Predictions of a model fitted to DFT for possibly hypothetical materials (not calculations):

ML-r2SCAN+rVV10 predicts that Na3SbTe3 in P213 has an average electron effective mass of 2.21 m0. ML-hybrid DFT (HSE06) gives Cu3CdSbS5 in C2221 a predicted E_g of 0.60 eV. ML-DFT (r2SCAN) gives Na10Ca7AlF27 in Pnma a bulk modulus B_0 of 59 GPa. ML-r2SCAN+rVV10 predicts that the tetragonal MoO2(101)/tetragonal Ni2B(110) interface (remark: this method failed a lab check) has a W_sep of 2.91 J/m^2. ML-DFT (r2SCAN) predicts that amorphous Se88Ta12 oxide (remark: a learned potential made the glass) has an energy of formation of -1.63 eV atom⁻¹. ML-DFT (r2SCAN) gives triclinic Lu4Hf3S12 in P-1, no. 2 (temperature: 300) a mean κ_lat at 300 K with no phonon–isotope scattering (r2SCAN phonon BTE) of 2.67 W/m-K. ML-r2SCAN with HSE06 band edges gives H-terminated diamond(110) covered by LuSi (remark: this method failed a lab check) an electron Schottky barrier of 4.51 eV. ML-r2SCAN with HSE06 band edges predicts that Ca on Tl's site in CaTlScS3 in P21/m (in the growth that favours it most) (remark: further charges may be stable) has a formation energy with the Fermi level at midgap of 0.84 eV. ML-hybrid DFT (HSE06) predicts that Mg substituting for In in monoclinic InSb2S4Cl in C2/m, no. 12 (remark: further charges may be stable) has a (0/1-) charge transition level above the VBM of 0.03 eV. an ML model of a dielectric-dependent hybrid + SOC predicts that the SrZrO3/SrHfxTi1−xO3 (x = 0.5) interface, pseudomorphic on PrScO3(001) (remark: this method failed a lab check) has an E_c(SrHf0.5Ti0.5O3) - E_c(SrZrO3) of -0.92 eV. ML-r2SCAN+rVV10 with HSE06 band edges gives an orthorhombic ScAlN2(010) [wurtzite (10-10)]/trigonal Ag2BaS2(0001) junction an E_v(ScAlN2) - E_v(Ag2BaS2) of 0.28 eV. an ML model of the study of adsorption in HSE06 (starting from r2SCAN's structures) predicts that the (111) surface of CaCuSi in P4/nmm has a CO adsorption energy (HSE06) of -0.89 eV. ML-DFT (r2SCAN) gives W3Pb in P4/nmm a formation energy per atom of 0.17 eV atom⁻¹. ML-DFT (r2SCAN) gives Au3Ga/Al2O3, interfacial oxygen 4.5 nm⁻² (remark: a learned potential made the glass; this method failed a lab check) an effective workfunction Φ_eff of 5.66 eV. ML-r2SCAN+rVV10 with HSE06 band edges predicts that a cubic Cu3Au(110)/cubic ZnS(100) Schottky contact (remark: this method failed a lab check) has an electron Schottky barrier of 1.73 eV. ML-r2SCAN+rVV10 gives amorphous Hf62Si25Sr13 oxide (remark: a learned potential made the glass) a Young's modulus E of 107 GPa. ML-r2SCAN, quasi-harmonic to first order gives Ca2GeO4 in Pnma a r²SCAN orientation-averaged coefficient of linear thermal expansion at 300 K of 8.5 ppm/K. ML-r2SCAN+rVV10 with HSE06 band edges predicts that P4/nmm WO3(001) on Pnma LaFeO3(001), fit 2 has an E_v(WO3) - E_v(LaFeO3) of -1.17 eV. an ML model of a learned potential gives amorphous Si38Sr36Mg16V10 oxide a ρ_mass of 3.47 g/cc. ML-r2SCAN with HSE06 band edges gives the Si vacancy in triclinic Al9Ga9Fe8Si5 in P1, no. 1 (Δμ at the growth limit of lowest defect ΔH_f) (remark: further charges may be stable) a formation energy with the Fermi level at midgap of 0.65 eV. ML-DFT (r2SCAN) gives rhombohedral Ba2IrPt2 in R-3m, no. 166 an elastic shear modulus of 15.7 GPa. ML-DFT (r2SCAN) gives cubic SmLu3O6 in Ia-3, no. 206 an average electron effective mass of 0.49 m0. ML-r2SCAN+rVV10 predicts that Ni(001) deposited on C54-structured TiSi2(010) (remark: this method failed a lab check) has a W_sep of 4.41 J/m^2. ML-HSE06 + SOC gives the InxGa1−xP (x = 0.5)/Al0.75Ga0.25As0.5625Sb0.4375 interface, pseudomorphic on InP(001) (remark: this method failed a lab check) an E_c(Al0.75Ga0.25As0.5625Sb0.4375) - E_c(In0.5Ga0.5P) of 0.48 eV.